About these data: all values are estimated by a machine-learned model of the named method and are neither calculated nor measured. Some random noise has been added.

In the ML-DFT-HSE06 description of a substitutional cadmium atom next to a substitutional gold atom (Cd_Ge–Au_Ge) in diamond-cubic germanium, the binding energy (positive if they attract) (between neutral defects) is 0.9 eV.
The ML-DFT-HSE06 binding energy (energy cost of separating the pair) for neutral defects for Cu on Zn's site next to Te on O's site in wurtzite ZnO (P63mc) is 1.2 eV.
For the best-site segregation energy for the Mg_Si substitutional defect sitting between the Cd (hcp) film and the Si(100) surface (remark: an idealized interface), the ML-DFT-r2SCAN value is -2.1 eV.
If ML-DFT-r2SCAN is used for the Bi(0001)-on-CoSi2(111) (fluorite structure) interface carrying Mn impurities at 1.3e15 cm⁻² (remark: not checked against measurements), the resulting relaxed adhesion energy (work per area to split the interface, minimized over which surface keeps the impurity) is 1.7 J m⁻².
With the ML-DFT-r2SCAN functional, the best-site segregation energy for an extra Li atom between lattice sites at the buried interface of Tl-covered SiGe(110) (remark: an idealized interface) works out to -0.83 eV.
With ML-r2SCAN+rVV10, the impurity-modified work of separation for the Cd(0001)-on-B-terminated Ta2B(001) (CuAl2 structure) interface carrying O at an areal density of 7.0 nm^-2 (remark: this method has passed no lab check, and failed one on pairs that react) is 1.0 J m⁻².
Here the dopant segregation energy (positive if the dopant prefers the semiconductor interior to every interface site) for the Au_i defect sitting between the Pd2Ge (Fe2P type) film and the SiGe(100) surface (remark: an idealized interface) is given by ML-DFT-r2SCAN as -2.6 eV.
Note that the ML-DFT-r2SCAN segregation energy (energy change on moving the dopant from inside the semiconductor to its most stable interface site) for Fe at an interstitial site in the interfacial region of TaGe2 (CrSi2 type)/Si(100) (remark: an idealized interface) is -2.1 eV.
Method: ML-DFT-r2SCAN; property: segregation energy (minimum dopant energy over interface sites minus its energy within the semiconductor); structure: RuO2 on Si(110) with a single Mn interstitial at the interface (remark: an idealized interface); value: about -0.16 eV.
Applied to an extra C atom between lattice sites at the interface between YPd3 and Si(100) (remark: an idealized interface), ML-DFT-r2SCAN gives the dopant segregation energy (best interface site relative to the semiconductor interior, negative if the interface is preferred) as about -2.2 eV.
Next is Zr on La's site next to interstitial Zn in hexagonal La2O3 (P-3m1), where ML-DFT-HSE06 puts the Eb (energy released on pairing) for neutral defects at 0.5 eV.
[ML-DFT-HSE06] The neutral-interstitial binding energy for an interstitial Pd atom attached to the dopant-decorated vacancy In3V in diamond-cubic Ge (Fd-3m) is about 1.8 eV.
Applied to the zirconium–titanium complex (Zr$_{Ge}$–Ti$_{i}$) in Ge, ML-DFT-HSE06 gives the binding energy (positive = bound) for neutral pair from neutral constituents as 1.71 eV.
Property: relaxed work of separation; system: the In(101)/ZrC(001) (rock salt structure) stack with 10.9 N atoms per square nanometre between the layers (remark: this method has passed no lab check, and failed one on pairs that react); ML-r2SCAN+rVV10 value: 0.92 J m⁻².
For the incremental binding energy (separate cluster and interstitial minus the combined complex, all neutral) for the Sc interstitial attached to the Ga3V cluster in Si-I, the ML-DFT-HSE06 value is 1.8 eV.
For the interfacial dopant segregation energy of substitutional In on the Si site at the buried interface of Mo2C (ζ-Fe2N type)-covered SiGe(100) (remark: an idealized interface), ML-DFT-r2SCAN yields -0.8 eV.
ML-DFT-HSE06 | a defect pair of a substitutional vanadium dopant and a Ni interstitial in C (Fd-3m, no. 227) | complex binding energy (isolated defects minus complex) for neutral defects | 3.4 eV
